Machine-learning estimates, not calculations

| crystal | symmetry | system | functional | result |
|---|---|---|---|---|
| wurtzite ZnO | P63mc | As-on-Zn substitution adjacent to the N-on-O substitution | ML-estimated HSE06 | charge-conserving binding energy for As_Zn(+2) + N_O(-1) → As_Zn–N_O(+1) 2.03 eV |
| β-SiC | - | nearest-neighbour configuration of Sn at a site normally held by C and a single Al atom replacing Si | ML-estimated HSE06 | neutral complex dissociation energy 1.31 eV |
| HfSiO4 | I41/amd | W_Hf-V_Si complex | surrogate HSE06 | charge-conserving binding energy for W_Hf(+1) + v_Si(-4) → W_Hf–v_Si(-3) 2.1 eV |
| rutile TiO2 | - | complex of Al occupying one Ti site and a single Co interstitial at nearest-neighbour separation | ML-estimated HSE06 | binding energy (positive if they attract) (between neutral defects) 3.06 eV |
| bulk 2H-WSe2 | - | complex of carbon substituting for selenium and silicon replacing a tungsten atom | ML-estimated HSE06 | neutral-state association energy 0.31 eV |
| beta-Si3N4 | P63/m | complex of Ba substituting for Si and a Ti_Si substitution | surrogate HSE06 | binding energy (positive if they attract) (Ba_Si(-1) + Ti_Si(0) → Ba_Si–Ti_Si(-1)) 0.57 eV |
| diamond-cubic Ge | Fd-3m | complex of a zinc atom occupying a germanium site and interstitial oxygen | ML-estimated HSE06 | reaction energy gain for Zn_Ge(-2) + O_i(0) + h⁺ → Zn_Ge–O_i(-1) 0.13 eV |
| rutile GeO2 | - | K on Ge's site next to S on O's site | surrogate HSE06 | neutral-state association energy 2.68 eV |
| β-Ga2O3 | - | Li_Ga-P_O complex | ML-predicted HSE06 | fixed-charge binding energy (q = -3) -0.97 eV |
| c-Si | - | 1NN complex of one K atom in an interstitial position with S on the Si sublattice | ML-predicted HSE06 | binding energy with the Fermi level at the valence band's top -0.6 eV |
| C | Fd-3m | complex of interstitial Mn and an extra, interstitial O atom | estimated HSE06 | neutral complex dissociation energy 3.35 eV |
| wurtzite BeO | - | Li_Be-V_Be complex | ML-HSE06 | neutral complex dissociation energy 1.51 eV |
| HfZrO4 | Pc | complex of a Hf vacancy and a Co interstitial, an ordered alloy | ML-HSE06 | binding energy (positive if they attract) (Fermi level at the host's own trapped hole's level) 2.26 eV |
| bixbyite In2O3 | - | Ti on the In sublattice next to the Sb_In substitutional defect | estimated HSE06 | defect-pair binding energy for Sb_In(+2) + Ti_In(+1) → Sb_In–Ti_In(+3) -0.56 eV |
| hexagonal La2O3 | - | scandium at a lanthanum site beside a C_La substitution | ML-estimated HSE06 | pair binding energy for a Fermi level at mid-gap 0.5 eV |
| wurtzite GaN | - | O on N's site next to interstitial Be | ML-estimated HSE06 | binding energy of the neutral pair 0.04 eV |
| zircon, ZrSiO4 | - | single Re atom replacing Si with P at a site normally held by Si as its nearest neighbour | ML-predicted HSE06 | binding energy (positive if they attract) (P_Si(+1) + Re_Si(+1) → P_Si–Re_Si(+2)) -0.15 eV |
| rhombohedral LaAlO3 | - | substitutional As on the O site immediately neighbouring substitutional Cu on the La site | ML-predicted HSE06 | pair binding energy at total charge -3 0.83 eV |
| fluorite CaF2 | - | complex of phosphorus substituting for fluorine and a Zr_Ca substitution | estimated HSE06 | fixed-charge binding energy (q = -1) 2.26 eV |
| α-Al2O3 | - | C_Al substitution paired with Cu substituting for Al | ML-estimated HSE06 | equilibrium binding energy at the conduction band's bottom 0.14 eV |
| zinc-blende InP | - | Si atom occupying a P site next to a H atom at an interstitial site | estimated HSE06 | energy gain upon Si_P(-1) + H_i(+1) → Si_P–H_i(0) 0.84 eV |
| zinc-blende GaP | F-43m | V_P-V_P complex | ML-HSE06 | binding energy at E_F = mid-gap 1.09 eV |
| rutile SnO2 | - | C on the O sublattice and Nb on the Sn sublattice side by side | ML-HSE06 | energy gain upon C_O(+2) + Nb_Sn(+1) → C_O–Nb_Sn(+3) -0.46 eV |
| bulk hexagonal BN | - | Ga on the B site paired with a vacancy on the B site | ML-estimated HSE06 | binding energy at E_F = mid-gap 1.52 eV |
| polar orthorhombic HfO2 | - | Be_i defect and the Zr_Hf substitutional defect side by side | surrogate HSE06 | binding energy of the neutral pair 0.1 eV |
| monoclinic ZrO2 | P21/c | Ta occupying one Zr site directly beside Re on the Zr sublattice | estimated HSE06 | energy lowering upon pairing, Re_Zr(-1) + Ta_Zr(0) → Re_Zr–Ta_Zr(-1) 0.32 eV |
| zinc-blende BAs | - | Sb_B-B_i pair | ML-HSE06 | binding energy of the -1 complex 1.01 eV |
| rock-salt MgO | - | nearest-neighbor pair of an extra, interstitial potassium atom and lithium on the magnesium site | ML-HSE06 | fixed-charge binding energy for Li_Mg(0) + K_i(+1) → Li_Mg–K_i(+1) 0.58 eV |
| 2H-MoS2 | P63/mmc | aluminum at a molybdenum site beside substitutional silver on the molybdenum sublattice | estimated HSE06 | complex binding energy for total charge -2 0.55 eV |
| α-quartz SiO2 | P3221 | vacant O site adjacent to Be on the Si sublattice | ML-HSE06 | binding energy for Be_Si(0) + v_O(+2) → Be_Si–v_O(+2) 2.54 eV |
| zinc-blende GaAs | - | In atom occupying a Ga site paired with Re replacing a Ga atom | estimated HSE06 | binding energy (attraction positive) for In_Ga(0) + Re_Ga(+1) → In_Ga–Re_Ga(+1) 0.07 eV |
| wurtzite AlN | P63mc | La at a site normally held by Al directly beside one Li atom in place of a host Al atom | surrogate HSE06 | binding energy (positive if they attract) (La_Al(0) + Li_Al(-1) → La_Al–Li_Al(-1)) 0.54 eV |